Estimated by a model fitted to DFT

| crystal | method | remark | interfacial work of separation [J m-2] |
|---|---|---|---|
| Ag(100) [Fm-3m]/TiSi2(001) [Cmcm] stack | ML-estimated r2SCAN+rVV10 | - | 2.06 |
| YB6(110) [Pm-3m]/Ga2O3(100) [C2/m] stack | ML-estimated r2SCAN+rVV10 | this method failed a lab check: work of separation | 1.36 |
| Fd-3m ZrW2(110) on Cmcm HfSi2(010) | ML-estimated r2SCAN+rVV10 | - | 4.61 |
| Fm-3m Pt(110) on P-3m1 Ti2O(01-11) | ML-estimated r2SCAN+rVV10 | - | 4.82 |